formula & symmetry & theory & zero point energy [meV/atom] \\
\hline
Sm$_{6}$Li$_{2}$C$_{3}$S$_{17}$ & P6$_{3}$/mmc & ML-r²SCAN & 49.2 \\
Ac4Ti3O12 & P-1 & ML-r²SCAN & 59.1 \\
RbHSeO$_{4}$ & Cmc2$_{1}$ & ML-r²SCAN & 99 \\
MgCdS$_{2}$ & Pna2$_{1}$ & ML-r²SCAN & 39.2 \\
Ag2MgF4 & Cmmm & ML-r²SCAN & 41.9 \\
Ga$_{4}$MnS$_{8}$ & Cc & ML-r2SCAN+U & 41.6 \\
TiZn2Cu2PdO8 & Imma & ML-r2SCAN+U & 65.8 \\
YZnScTe4 & Imma & ML-r2SCAN+rVV10 & 22.4 \\
InZr$_{3}$S & Cmcm & ML-r2SCAN+rVV10 & 33.4 \\
Ni$_{3}$Ba$_{2}$S$_{5}$ & C2/m & ML-r²SCAN & 35.4 \\
Sr2HfNbO6 & P-1 & ML-r2SCAN+U & 55.4 \\
MnMgLa$_{2}$Sr$_{2}$O$_{8}$ & Pmm2 & ML-r2SCAN+U & 56.5 \\
W$_{2}$BaO$_{6}$ & Cm & ML-r2SCAN+U & 65.5 \\
Ni$_{2}$LaSr$_{6}$Ba & I4mm & ML-r²SCAN & 15.1 \\
MgRaSbF & P4/nmm & ML-r2SCAN+rVV10 & 28.2 \\
BiAg$_{6}$Y$_{2}$SbS$_{9}$ & C2/m & ML-r2SCAN+rVV10 & 26.2 \\